Machine-learning estimates, not calculations

ML-HSE06 predicts that interstitial Cl next to interstitial Co in bromellite (BeO) (remark: shallow levels aren't counted) has a CBM-referenced depth of ε(-2/-4) of 0.33 eV. ML-predicted DFT-HSE06 predicts that Ge on Si's site next to vanadium (V, which isn't a vacancy) on C's site in 4H-SiC (P63mc) has a binding energy (positive if bound) for Fermi level at the valence band maximum of 0.21 eV. ML-predicted HSE06 gives a complex of the Li_Al substitutional defect and the Mg-on-Al substitution at nearest-neighbour separation in theta-Al2O3 (C2/m) (remark: shallow levels aren't counted) a ε(+1/0) − E_V of 0.48 eV. ML-HSE06 predicts that a nearest-neighbor pair of interstitial Co and a vacancy on the Si site in silicon (remark: shallow levels aren't counted) has a -1/-2 thermodynamic level (from VBM) of 1.11 eV. ML-estimated HSE06 gives a complex of substitutional Lu on the Ga sublattice and a Ni atom at an interstitial site in β-Ga2O3 (remark: shallow levels aren't counted) a transition level above valence band (+2/+1) of 2.47 eV. ML-HSE06 gives the Mn_Si substitutional defect adjacent to the H_i defect in β-Si3N4 (P63/m) (remark: shallow levels aren't counted) a transition level above valence band (+2/+1) of 0.37 eV. ML-HSE06 gives an As vacancy beside a Ge atom occupying an In site in CuAu-type InGaAs2 (an ordered alloy) a binding energy, neutral complex from neutral partners of -0.05 eV. ML-estimated HSE06 predicts that interstitial N as a nearest neighbour of a single Mn atom replacing Zn in zinc-blende ZnS has a neutral-state association energy of 0.88 eV. ML-predicted HSE06 gives Ta at a site normally held by Hf with the Mn_i defect as its nearest neighbour in monoclinic HfO2 (remark: shallow levels aren't counted) a ε(+5/+4) above the valence band maximum of 1.19 eV. ML-estimated HSE06 gives the nearest-neighbour pair of one Zn atom in place of a host Ga atom and N at a site normally held by O in crystalline InGaZnO4, with Ga and Zn ordered in rows (remark: shallow levels aren't counted) an energy of the +4/+3 transition above the valence band top of 0.8 eV. ML-r2SCAN predicts that the +2 state of the Te_P-V_P pair in InP (zinc-blende) has an activation energy for migration of 2.57 eV. surrogate HSE06 predicts that the Sn_B-Ta_B complex in zinc-blende BN has a complex binding energy for total charge -2 of 1.56 eV.